Machine-learning estimates, not calculations

Task: estimate the surrogate HSE06 result for the As_O-S_O complex in wurtzite ZnO (space group P63mc).
Answer: fixed-charge binding energy for As_O(+3) + S_O(0) → As_O–S_O(+3) 0.91 eV

Q: What does ML-estimated HSE06 give for Mn substituting for Zr paired with a F_i interstitial in Hf0.5Zr0.5O2 in hafnia's polar orthorhombic form, with Hf and Zr in alternate (001) planes?
A: The binding energy (positive if they attract) (between neutral defects) is 0.63 eV.

Task: estimate the estimated r2SCAN result for mobile interstitial S with charge 0 in HfO2 (space group Pca21) (polar orthorhombic).
Answer: kinetic barrier to long-range diffusion 0.92 eV

Q: What does ML-estimated HSE06 give for a complex of substitutional calcium on the aluminum sublattice and an extra, interstitial sodium atom in θ-Al2O3?
A: The binding energy (positive if they attract) (Fermi level at mid-gap) is 0.75 eV.

Task: estimate the ML-r2SCAN result for the Ta_Si-V_Si pair in C54 TiSi2.
Answer: migration barrier 1.77 eV

Task: estimate the ML-estimated HSE06 result for Cl on F moving with a neighbouring V_F in charge state +1 in CaF2 (fluorite-type).
Answer: energy barrier for diffusion (excluding formation) 1.75 eV

Task: estimate the estimated HSE06 result for a complex of interstitial Li and a Li interstitial in α-quartz SiO2.
Answer: binding energy (Fermi level at mid-gap) -1.17 eV

Task: estimate the estimated r2SCAN result for B-site Ge with an adjacent B vacancy in charge state 0 in BAs (zinc-blende).
Answer: rate-limiting migration barrier 3.88 eV

Q: What does ML-predicted HSE06 give for one Ag atom in place of a host Zr atom directly beside the Na_Zr substitutional defect in baddeleyite (ZrO2) (remark: shallow levels aren't counted)?
A: The thermodynamic -5/-6 level above the valence band is 2.7 eV.

Q: What does ML-r2SCAN give for the vanadium–vacancy pair moving on the C sublattice in diamond-cubic carbon (net charge 0)?
A: The migration barrier is 7.56 eV.

Task: estimate the ML-estimated HSE06 result for the -1 state of C on interstitial sites in ZnTe (space group F-43m) (zinc-blende).
Answer: migration energy 0.74 eV

Task: estimate the surrogate HSE06 result for a nearest-neighbor pair of C replacing a Ge atom and Au in place of one Ge atom in diamond-cubic Ge (space group Fd-3m).
Answer: defect-pair binding energy for Au_Ge(-2) + C_Ge(0) → Au_Ge–C_Ge(-2) 0.25 eV

Q: What does surrogate HSE06 give for substitutional Se on the N site and Al at a site normally held by Si side by side in orthorhombic Si2N2O (remark: shallow levels aren't counted)?
A: The E_C − ε(0/-2) is 0.94 eV.

Task: estimate the surrogate HSE06 result for La substituting for Ga next to the Mg-on-Zn substitution in crystalline InGaZnO4, with Ga and Zn ordered in rows.
Answer: energy released by the reaction La_Ga(+1) + Mg_Zn(0) → La_Ga–Mg_Zn(+1) 0.05 eV

Task: estimate the ML-HSE06 result for the Nb_Al substitutional defect next to N at an interstitial site in wurtzite AlN (remark: shallow levels aren't counted).
Answer: ε(-2/-3) above the valence band maximum 5.32 eV

Q: What does ML-HSE06 give for a nearest-neighbor pair of Ta on the Si site and Si substituting for N in beta-Si3N4 (remark: shallow levels aren't counted)?
A: The ε(+3/+2) referenced to the valence band edge is 0.79 eV.

Task: estimate the surrogate HSE06 result for Sc(i) with charge +3 in HfSiO4 (zircon-type).
Answer: long-range migration barrier 0.85 eV

Task: estimate the surrogate HSE06 result for substitutional F on the C site paired with interstitial vanadium in 4H-SiC (space group P6_3mc, hexagonal).
Answer: complex binding energy (positive = bound) for Fermi energy at the valence band edge -2.36 eV

Task: estimate the ML-HSE06 result for one Co atom in an interstitial position with one O atom in an interstitial position as its nearest neighbour in silicon (remark: shallow levels aren't counted).
Answer: transition level for +1/0 relative to the VBM 1.11 eV

Q: What does ML-estimated HSE06 give for a nearest-neighbor pair of interstitial lithium and magnesium in place of one tungsten atom in 2H-WSe2 (space group P63/mmc) (remark: shallow levels aren't counted)?
A: The E_C − ε(0/-1) is 1.23 eV.

Q: What does ML-estimated HSE06 give for the Lu_Ga–V_Ga complex [-3] in β-Ga2O3?
A: The migration barrier is 2.12 eV.

Task: estimate the ML-estimated r2SCAN result for the -1 state of As_i in SrTiO3 (space group I4/mcm) (tetragonal).
Answer: migration barrier 1.04 eV

Task: estimate the ML-HSE06 result for F occupying one O site next to the Ni_i defect in hexagonal La2O3 (remark: shallow levels aren't counted).
Answer: energy of the +1/0 transition above the valence band top 4.75 eV

Q: What does surrogate HSE06 give for Fe on Ti's site next to interstitial H in anatase TiO2?
A: The binding energy for E_F pinned at the conduction band's bottom is 0.39 eV.

Q: What does ML-predicted r2SCAN give for interstitially diffusing Cd in the +2 charge state in zircon, ZrSiO4?
A: The energy barrier for diffusion (excluding formation) is 0.11 eV.

Q: What does estimated HSE06 give for a complex of Si substituting for In and an extra, interstitial H atom in bixbyite In2O3 (space group Ia-3)?
A: The binding energy (positive if they attract) (Si_In(+1) + H_i(+1) → Si_In–H_i(+2)) is 0.3 eV.

Q: What does estimated HSE06 give for a single O vacancy and interstitial Li side by side in wurtzite BeO (space group P63mc)?
A: The pair binding energy for a Fermi level at the valence band's top is -1.26 eV.

Task: estimate the ML-estimated HSE06 result for W_int(+3) in YF3 (space group Pnma) (orthorhombic).
Answer: migration energy 2.12 eV

Task: estimate the ML-predicted HSE06 result for sodium on the tin site next to selenium at an oxygen site in rutile SnO2 (space group P42/mnm).
Answer: binding energy (positive if they attract) (Na_Sn(+1) + Se_O(+2) → Na_Sn–Se_O(+3)) 5.41 eV

Q: What does ML-estimated HSE06 give for the nearest-neighbour configuration of an interstitial O atom and a single P atom replacing Ga in zinc-blende GaAs?
A: The complex binding energy, P_Ga(+2) + O_i(0) → P_Ga–O_i(+2) is 0.28 eV.

Q: What does estimated r2SCAN give for the 0 state of Cd atom at an interstitial site in LaAlO3 (rhombohedral)?
A: The migration barrier is 0.99 eV.

Task: estimate the estimated HSE06 result for the first-neighbour pair formed by the Al_Ga substitutional defect and substitutional Y on the Ga site in wurtzite GaN.
Answer: binding energy (positive if they attract) (between neutral defects) 0.03 eV